Output of a DFT surrogate for materials that may not exist.

Calculations on non-crystalline Hf0.67Zr0.33O0.53N0.98 with ML-r2SCAN+rVV10 (remark: a learned potential made the glass) yield a formation energy of -2.4 eV/atom.

With ML-DFT (r2SCAN), we obtain for a-Si37Zr35Al28 (remark: a learned potential made the glass) a formation energy of -0.5 eV/atom.

Calculations on a-Fe64B19Si17 with ML-DFT (r2SCAN) (remark: a learned potential made the glass) yield a formation energy of -0.1 eV/atom.

Calculations on non-crystalline S73Ge20Se7 with ML-r2SCAN+rVV10 (remark: a learned potential made the glass) yield a formation energy of -0.1 eV/atom.